Output of a DFT surrogate for known or invented materials:

We ran ML-r²SCAN+rVV10 with HSE06 band edges on the Ta$_2$Se–ML Bi$_2$Se$_3$ interface (remark: this method failed a lab check) and found that its electron barrier is -0.78 eV.

When a calcium substitutional on tin (Ca$_{Sn}$) in stannic sulfide in R-3m, rhombohedral is calculated with ML-r²SCAN+rVV10 with HSE06 band edges (remark: further charges may be stable), the transition level above valence band (0/-1) is 0.94 eV.

When Ni2P on ZnO(0001) is calculated with ML-r²SCAN with HSE06 band edges (remark: this method failed a lab check), the electron barrier is 0.26 eV.

We ran an ML model of the study of a defect (r²SCAN, against HSE06's band edges) on interstitial Ar in LiGeSiP3 in Cm (remark: further charges may be stable) and found that its defect's formation energy in mid-gap, under the growth that favours it is 4.64 eV.

When Ba$_3$In$_2$Mo$_2$O$_{12}$ in Cc, monoclinic is calculated with ML-r2SCAN, the mean electron effective mass is 3.9 electron masses.

We ran ML-r²SCAN with HSE06's shift on amorphous Al82Zr18 oxynitride with 5% N (remark: a learned potential made the glass; this method failed a lab check) and found that its predicted Tauc gap is 5.07 eV.

We ran an ML model of a dielectric-dependent hybrid + SOC on a β-AlGaO$_3$/β-Al$_{0.75}$In$_{0.5}$Ga$_{0.75}$O$_3$ heterostructure grown on β-Al$_{0.5}$In$_{0.25}$Ga$_{1.25}$O$_3$(010) (remark: this method failed a lab check) and found that its hole barrier from the first layer into the second is -0.04 eV.

When a tin substitutional on calcium (Sn$_{Ca}$) in CaMn$_2$N$_3$ in P2/c, monoclinic (under the most favorable growth conditions for the defect) is calculated with ML-r²SCAN with HSE06 band edges (remark: further charges may be stable), the formation energy with Fermi level in mid gap is 1.11 eV.